Crystal & Method & Remark & Electron barrier from the first layer into the second [eV] \\
\hline
CdS0.8125Se0.1875/InAs0.125P0.875 on GaAs(001) & ML-HSE06 + SOC & this method failed a lab check & 0.3 \\
junction between GaP and GaAs grown on InP(001) & ML-HSE06 + SOC & this method failed a lab check & -0.1 \\
junction between Sn$_{0.0625}$Ge$_{0.9375}$ and Ga$_{0.125}$In$_{0.875}$P grown on InP(001) & ML-HSE06 + SOC & this method failed a lab check & 0.3 \\
Si0.09375Ge0.90625/Si0.4375Ge0.5625 on GaAs0.5P0.5(110) & ML-HSE06 + SOC & this method failed a lab check & -0.1 \\
junction between Ga$_{0.3125}$In$_{0.6875}$As and InAs grown on GaAs(110) & ML-HSE06 + SOC & this method failed a lab check & -0.1 \\
junction between Hg$_{0.1875}$Zn$_{0.6875}$Cd$_{0.125}$Se and In$_{0.375}$Ga$_{0.625}$As$_{0.25}$P$_{0.75}$ grown on GaP(110) & ML-HSE06 + SOC & this method failed a lab check & 0.3 \\
Zn0.4375Cd0.5625Se/In0.125Al0.875As0.9375Sb0.0625 on MgS0.5Se0.375Te0.125(001) & ML-HSE06 + SOC & this method failed a lab check & 0.7 \\
junction between Al$_{0.75}$Ga$_{0.25}$As$_{0.375}$Sb$_{0.625}$ and In$_{0.4375}$Ga$_{0.5625}$As$_{0.5625}$P$_{0.4375}$ grown on In$_{0.375}$Ga$_{0.625}$As(001) & ML-HSE06 + SOC & this method failed a lab check & -0.6 \\
junction between Ga$_{0.4375}$In$_{0.5625}$P and Ga$_{0.875}$In$_{0.125}$P grown on GaAs(001) & ML-HSE06 + SOC & this method failed a lab check & 0.0 \\
junction between AlSb$_{0.75}$P$_{0.25}$ and Mg$_{0.6875}$Hg$_{0.3125}$Se grown on GaAs(001) & ML-HSE06 + SOC & this method failed a lab check & -0.4 \\
junction between Ge$_{0.1875}$Si$_{0.8125}$ and Si$_{0.125}$Ge$_{0.84375}$Sn$_{0.03125}$ grown on Ge(001) & ML-HSE06 + SOC & this method failed a lab check & 0.7 \\
junction between GaSb and Al$_{0.125}$Ga$_{0.875}$As$_{0.625}$Sb$_{0.375}$ grown on InP(001) & ML-HSE06 + SOC & this method failed a lab check & -0.4 \\
junction between InP and Cd$_{0.875}$Mg$_{0.125}$S$_{0.8125}$Te$_{0.1875}$ grown on Ge(001) & ML-HSE06 + SOC & this method failed a lab check & -0.2 \\
In0.6875Ga0.3125As0.25P0.75/GaAs0.3125P0.6875 on In0.125Ga0.875As(001) & ML-HSE06 + SOC & this method failed a lab check & 0.3 \\
GaAs0.4375P0.5625/Al0.9375Ga0.0625As on InP(110) & ML-HSE06 + SOC & this method failed a lab check & 0.5 \\
junction between Ge$_{0.3125}$Si$_{0.6875}$ and Si$_{0.40625}$Ge$_{0.5}$Sn$_{0.09375}$ grown on GaAs(110) & ML-HSE06 + SOC & this method failed a lab check & 0.2 \\